Formula; Theory; Free energy of solute segregation to grain boundaries [eV]
P dissolved in Al at 750 K; ML-r2SCAN; -0.57
K dissolved in Au at 800 K; ML-r2SCAN; -0.92
Ca dissolved in Pt at 600 K; ML-r2SCAN; -0.81
B dissolved in Mo at 850 K; ML-r2SCAN; -2.90
S in W at 600 K; ML-r2SCAN; -2.93
Y dissolved in Ag at 600 K; ML-r2SCAN; -0.40
Sr dissolved in Ag at 400 K; ML-r2SCAN; -0.99
Nb dissolved in Mo at 700 K; ML-r2SCAN; -0.12
Mn in Ni at 500 K; ML-r2SCAN; -0.22
Rh dissolved in Ni at 750 K; ML-r2SCAN; -0.24
N in W at 550 K; ML-r2SCAN; -2.86
Te dissolved in Pt at 500 K; ML-r2SCAN; -0.78